These calculated values have been blurred a little, so none is exact

[approximate HSE06] monoclinic ZrO2, Sc on Zr's site next to interstitial F (remark: Sc_Zr–F_i(0) can rearrange into a lower defect; the host may rearrange around Sc_Zr–F_i(0); Sc_Zr–F_i can rearrange into a lower defect; the host may rearrange around F_i(0); F_i can rearrange into a lower defect): binding energy (positive if they attract) (between neutral defects) = 1.11 eV
[approximate HSE06] c-Si, complex of substitutional germanium on the silicon sublattice and platinum on the silicon site: stabilization energy of the pair in Ge_Si(0) + Pt_Si(0) → Ge_Si–Pt_Si(0) = 0.15 eV
[approximate HSE06] zinc-blende AlAs (F-43m), Si_Al substitutional defect with Si on the Al sublattice as its nearest neighbour: neutral complex dissociation energy = -0.23 eV
[approximate HSE06] Hf0.5Zr0.5O2 in hafnia's polar orthorhombic form, with Hf and Zr in alternate (001) planes, Al on Zr's site next to Ta on Hf's site: binding energy of the complex formed via Al_Zr(-1) + Ta_Hf(-1) → Al_Zr–Ta_Hf(-2) = -0.08 eV